Properties predicted by machine learning for real and hypothetical materials (not calculations)

When the (11-1) surface of Ni(BF4)2 (C2/c) (from the bulk band edges) is calculated with ML-r²SCAN+U, the ionization potential is 10.1 eV.
We ran ML-r2SCAN meta-GGA on NaCu4As3 (P4/mmm) and found that its formation energy is -0.1 eV per atom.
When (MgO)0.558(Sc2O3)0.212(SiO2)0.23 glass is calculated with an ML model of a learned potential, the density is 3.2 g/cm³.
When UMg2 (P213) is calculated with ML-GGA-PBEsol, the bulk modulus is 57 GPa.
When W(110) on WO3(001) (monoclinic tungsten trioxide structure) is calculated with ML-r²SCAN+rVV10 (remark: this method failed a lab check), the work of separation is 1.8 J/m².
We ran ML-r²SCAN+rVV10 with HSE06 band edges on Pd(111) on Li2CO3(001) (zabuyelite structure) and found that its electron barrier is 4.6 eV.
We ran ML-HSE06 hybrid DFT on BaCo2S2 (I4/mmm) and found that its estimated band gap is 0.1 eV.
When the (10-11) surface of Ba6Sr8Ir (R-3) is calculated with ML-r2SCAN meta-GGA, the work function is 2.4 eV.
We ran ML-r²SCAN+rVV10, without spin-orbit coupling on Tl2Cd3Te4 (Ibam) and found that its mean electron effective mass is 0.3 electron masses.
We ran ML-HSE06 hybrid DFT on the (100) surface of P2O3 (C2/c) (from the bulk band edges) and found that its ionization potential is 6.4 eV.
When a NbZn3/AlGaN2(0001) Schottky junction is calculated with ML-r²SCAN with HSE06 band edges (remark: this method failed a lab check), the electron barrier is 1.8 eV.
We ran ML-r2SCAN meta-GGA on Hf4CoNiP2 (Pm) and found that its estimated band gap is 0.0 eV.
We ran ML-r²SCAN+rVV10 on (SiO2)0.658(Na2O)0.228(In2O3)0.114 glass (remark: a learned potential made the glass) and found that its density is 3.2 g/cm³.
We ran ML-r2SCAN meta-GGA on the (100) surface of Dy4Cu3MoO12 (P21/m) (from the bulk band edges) (remark: 4f levels left out) and found that its ionization potential is 5.9 eV.
We ran ML-r²SCAN with hybrid band edges, after melting in r²SCAN on an amorphous Zr0.7Al0.3O1.85/Ge stack (remark: this method failed a lab check) and found that its electron barrier is 2.4 eV.
When a neutral C vacancy (V_C) in ThC (Fm-3m) (in the carbon-rich limit) is calculated with ML-r2SCAN meta-GGA, the formation energy is 0.3 eV.
When the (110) surface of Sc2AgIn (P4/mmm) is calculated with an ML model of the study of adsorption in HSE06+D4 (starting from r²SCAN's structures), the adsorption energy of N by HSE06+D4 is -2.4 eV.
When In2Ge2O5 (Ima2) is calculated with ML-r²SCAN+U (remark: without LO-TO splitting), the highest zone-center phonon frequency is 743 cm⁻¹.
We ran ML-r2SCAN meta-GGA on K/Ga site exchange in KGaO2 (R-3m) (charge: 0) and found that its energy to exchange two nearby atoms is 5.1 eV.
When Sc11Rh4In9 (Cmmm) is calculated with ML-GGA-PBEsol, the formation energy is -0.7 eV per atom.
We ran ML-r²SCAN+rVV10 on α-BaCu2S2(100) on top of hexagonal MoTe2(0001) (remark: this method failed a lab check) and found that its work of separation is 0.6 J/m².
We ran ML-r²SCAN+rVV10 on Nd2Pt2O7 (Fd-3m) and found that its formation energy is -2.2 eV per atom.
When Rb2La2Ti3O10 (I4/mmm) is calculated with ML-r2SCAN meta-GGA, the mean electron effective mass is 0.7 electron masses.
When a neutral O vacancy (V_O) in Ba2FeTaO6 (C2/m) (in the oxygen-rich limit) is calculated with ML-r2SCAN meta-GGA, the formation energy is 4.8 eV.